Learned estimates of DFT results (not calculations):

Q: What does ML-r2SCAN+D3 give for Si35Se23Te42 glass (remark: a learned potential made the glass)?
A: The form. energy is -0.1 eV per atom.

Task: estimate the ML-HSE06 + spin-orbit coupling result for the In0.6875Al0.0625Ga0.25As/In0.1875Al0.8125As0.8125Sb0.1875 heterojunction (substrate: InP(110)) (remark: this method failed a lab check).
Answer: VBM of In0.6875Al0.0625Ga0.25As relative to In0.1875Al0.8125As0.8125Sb0.1875 0.2 eV

Q: What does ML-r2SCAN+rVV10 give for amorphous As15Ge14Se62Te9 (remark: a learned potential made the glass)?
A: The density (d) is 4.4 g cm⁻³.

Q: What does ML-r2SCAN give for 80.2SiO2–15Al2O3–4.8La2O3 glass (mol%) (remark: a learned potential made the glass)?
A: The form. energy is -3.0 eV per atom.